# Learned estimates of DFT results for possibly hypothetical materials (not calculations)

| crystal | space group | functional | birefringence at long wavelengths |
|---|---|---|---|
| Cd1 N2 O1 Sr3 | P4/mmm | ML-r2SCAN shifted to the HSE06 gap | 0.40 |
| Cs1 Hg1 La1 O2 S1 | C2 | ML-r2SCAN shifted to the HSE06 gap | 0.159 |
| CsScGeCl6 | P312 | ML-r2SCAN+rVV10 shifted to the HSE06 gap | 0.063 |
| C4H4CdP10 | Pbcn | ML-r2SCAN+rVV10 shifted to the HSE06 gap | 0.224 |
| Li4 O8 S1 Se1 | P21/c | ML-r2SCAN shifted to the HSE06 gap | 0.0159 |
| Mn1 O5 W1 | P21/m | ML-r2SCAN+U shifted to the HSE06 gap | 0.223 |
| CsNpBr6 | C2/m | ML-r2SCAN+rVV10 shifted to the HSE06 gap | 0.053 |
| Ag1 Br3 Cs1 Fr1 | P21/m | ML-r2SCAN+rVV10 shifted to the HSE06 gap | 0.0237 |
| huntite-type TmAl3(BO3)4 | - | ML-r2SCAN shifted to the HSE06 gap | 0.056 |
| S3 Sn1 | P-3 | ML-r2SCAN+rVV10 shifted to the HSE06 gap | 0.28 |
| As4 In2 Sr3 | Pnnm | ML-r2SCAN+rVV10 shifted to the HSE06 gap | 0.142 |
| C16H14INO | R3 | ML-r2SCAN shifted to the HSE06 gap | 0.154 |
| MgTa2(P2O7)3 | P21/c | ML-r2SCAN shifted to the HSE06 gap | 0.0266 |
| Cd7 Nb4 O21 Ti2 | R-3m | ML-r2SCAN shifted to the HSE06 gap | 0.062 |
| Cs2 Fe2 O6 Pu1 | R-3m | ML-r2SCAN+U shifted to the HSE06 gap | 0.162 |
| Br4 Sn1 Sr1 | C2/m | ML-r2SCAN+rVV10 shifted to the HSE06 gap | 0.080 |
| SrCrTaO6 | P21 | ML-r2SCAN+U shifted to the HSE06 gap | 0.164 |
| B1 Fe1 K1 O11 P3 | Pnma | ML-r2SCAN+U shifted to the HSE06 gap | 0.0192 |
| Ra2SrF6 | Immm | ML-r2SCAN shifted to the HSE06 gap | 0.0010 |
| Ca2MnMoO6 | P21/c | ML-r2SCAN+U shifted to the HSE06 gap | 0.056 |
| Sr2Cu(PO4)2 | C2/m | ML-r2SCAN shifted to the HSE06 gap | 0.075 |
| Na4TlRh3O8 | R-3m | ML-r2SCAN shifted to the HSE06 gap | 0.34 |
| Mo1 O5 Se2 | P21/c | ML-r2SCAN shifted to the HSE06 gap | 0.217 |
| K2 N6 O12 Sr1 Zn1 | Fmmm | ML-r2SCAN shifted to the HSE06 gap | 0.098 |
| B15 Cd1 Cl4 H13 N3 | Imm2 | ML-r2SCAN+rVV10 shifted to the HSE06 gap | 0.031 |
| Bi1 Se4 Ta1 | Pnna | ML-r2SCAN shifted to the HSE06 gap | 0.48 |
| Au1 H6 Rb2 Y1 | Cm | ML-r2SCAN shifted to the HSE06 gap | 0.089 |
| Br5 Cs1 | Cm | ML-r2SCAN+rVV10 shifted to the HSE06 gap | 0.95 |
| Cd1 S2 Sr3 Te2 | R32 | ML-r2SCAN+rVV10 shifted to the HSE06 gap | 0.047 |
| PrSbO4 | P21/c | ML-r2SCAN shifted to the HSE06 gap | 0.046 |
| Ag1 Ca2 O6 Ta1 | P21/m | ML-r2SCAN shifted to the HSE06 gap | 0.59 |
| Fr1 I14 Mn1 Np6 | Cmce | ML-r2SCAN+rVV10 shifted to the HSE06 gap | 0.043 |